Machine-learning estimates, not calculations

2H-WS2, complex of C at the S position and Ti at the W position (CS–TiW) | ML-predicted DFT-HSE06 (remark: shallow levels aren't counted) | transition level above valence band (-1/-2): 0.9 eV
monoclinic ZrO2 in P21/c, S on O's site next to interstitial O | surrogate DFT-HSE06 | binding energy (positive if they attract) (between neutral defects): 1.53 eV
4H-SiC, complex of Sc at the Si position and Be at an interstitial site (Sc_Si–Be_i) | estimated DFT-HSE06 | binding energy (positive if they attract) (Sc_Si(-1) + Be_i(+2) → Sc_Si–Be_i(+1)): 1.96 eV
HfO2 in Pca21, Y on Hf's site next to a vacancy of Hf | ML-DFT-HSE06 (remark: shallow levels aren't counted) | transition level above valence band (0/-1): 1.1 eV
hexagonal BN, complex of Mn at the B position and Si at the B position (MnB–SiB) | estimated DFT-HSE06 | binding energy (positive if they attract) (Mn_B(-1) + Si_B(+1) → Mn_B–Si_B(0)): 1.5 eV
c-Si, complex of a substitutional Zn atom and N at an interstitial site (Zn_Si–N_i) | ML-estimated DFT-HSE06 | binding energy (positive if they attract) (between neutral defects): 1.73 eV
diamond (C), complex of a substitutional Ga atom and a substitutional Si atom (GaC–SiC) | ML-DFT-HSE06 | binding energy (positive if they attract) (Ga_C(-1) + Si_C(0) → Ga_C–Si_C(-1)): -2.82 eV
hexagonal Si3N4 in P6_3/m, interstitial Ti (Ti_i) diffusion, β-phase, +1 charge state | ML-estimated DFT-r2SCAN | migration barrier: 0.9 eV
cubic Y2O3 in Ia-3, As on O's site next to Cl on O's site | ML-estimated DFT-HSE06 (remark: shallow levels aren't counted) | transition level above valence band (+3/+2): 1.76 eV
MgO in Fm-3m, P on O's site next to interstitial H | ML-DFT-HSE06 (remark: shallow levels aren't counted) | transition level above valence band (+6/+4): 0.14 eV
wurtzite ZnO in P63mc, B on Zn's site next to a vacancy of Zn | surrogate DFT-HSE06 | binding energy (positive if they attract) (B_Zn(+1) + v_Zn(-2) → B_Zn–v_Zn(-1)): 1.38 eV
theta-Al2O3, complex of Fe at an interstitial site and H at an interstitial site (Fe_i–H_i) | ML-predicted DFT-HSE06 (remark: shallow levels aren't counted) | transition level above valence band (+2/+1): 3.26 eV